ML estimates for possibly hypothetical materials (not simulated directly):

Lu2Ge2O7 (Fd-3m, no. 227), 300 K; ML-r2SCAN+U; phonon thermal conductivity: 4.6 W/(m·K)
IrHgBa2O6 (P-1, no. 2), 300 K; ML-r2SCAN; phonon thermal conductivity: 1.27 W/(m·K)
NiCaGe2S6 (P21/c, no. 14), 300 K; ML-r2SCAN; phonon thermal conductivity: 1.57 W/(m·K)
RbKMg2As2 (Pmma), at 300 K; ML-r2SCAN+rVV10; phonon thermal conductivity: 1.97 W/(m·K)
SnSc2O5 (Cmc21, no. 36), 300 K; ML-r2SCAN; phonon thermal conductivity: 12.7 W/(m·K)
H16C13N2 (P-6m2, no. 187), 300 K; ML-r2SCAN+rVV10; phonon thermal conductivity: 2.03 W/(m·K)
CrCuBa2O3S (P4/nmm, no. 129), 300 K; ML-r2SCAN; phonon thermal conductivity: 2.31 W/(m·K)
double perovskite TaInBa2O6, 300 K; ML-r2SCAN; phonon thermal conductivity: 6.4 W/(m·K)
NaAsO2NH (R-3), at 300 K; ML-r2SCAN; phonon thermal conductivity: 1.60 W/(m·K)
Sr6CdGe(BO3)6 (R-3), at 300 K; ML-r2SCAN; phonon thermal conductivity: 2.00 W/(m·K)
Ta2ZnBa3O9 (P-3m1, no. 164), 300 K; ML-r2SCAN+U; phonon thermal conductivity: 4.6 W/(m·K)
AlSbSe3S (P1, no. 1), 300 K; ML-r2SCAN+rVV10; phonon thermal conductivity: 2.83 W/(m·K)
CrGaY3S7 (P63, no. 173), 300 K; ML-r2SCAN; phonon thermal conductivity: 1.39 W/(m·K)
scheelite-type EuLiF4, 300 K; ML-r2SCAN; phonon thermal conductivity: 4.5 W/(m·K)
Ra2FePaO6 (R-3), at 300 K; ML-r2SCAN+U; phonon thermal conductivity: 2.95 W/(m·K)
CoMg9As8O30 (P42/mnm, no. 136), 300 K; ML-r2SCAN+U; phonon thermal conductivity: 8.5 W/(m·K)